Surrogate-model predictions

When P63/mmc Ru(10-10) on R3m RbIO3(11-20) is calculated with ML-estimated r2SCAN+rVV10 (remark: this method failed a lab check: work of separation), the separation work is 1.23 J/m².
When Fm-3m TiC(100) on R-3m KLaS2(10-14) is calculated with ML-estimated r2SCAN+rVV10 (remark: this method failed a lab check: work of separation), the separation work is 0.58 J/m².
When the orthorhombic Nb2B3(010)/cubic HfPdSn(100) interface is calculated with ML-estimated r2SCAN+rVV10 (remark: this method failed a lab check: work of separation), the separation work is 3.1 J/m².
When Pt(001) on a TiSi-terminated Ti5Si3(0001) substrate is calculated with ML-estimated r2SCAN+rVV10 (remark: this method has passed no lab check, and failed one on pairs that react), the ideal work of separation (W_sep) is 5 J/m².